A machine-learned model estimated all of the following values to approximate the stated functional; they are not calculations or measurements. Some random noise has been added.

Q: What is the estimated r²SCAN dopant segregation energy (best interface site relative to the semiconductor interior, negative if the interface is preferred) for Se substituting for Si where TaRu meets Si(111) (remark: an idealized interface)? A: -1.68 eV.
Checked the estimated r²SCAN segregation energy for a substitutional Sn atom at an interface site in the Y2In/SiGe(001) stack (remark: an idealized interface) and got 0.5 eV.
If you need the interfacial segregation energy for GdSi2 (ThSi2 type) on Si(001) with As substituting for Si at the interface (remark: an idealized interface), estimated r²SCAN gives about -1.4 eV.
For a single Ru interstitial at the junction of NbGe2 and Ge(110) (remark: an idealized interface), the segregation energy expected from estimated r²SCAN is about -3.4 eV.
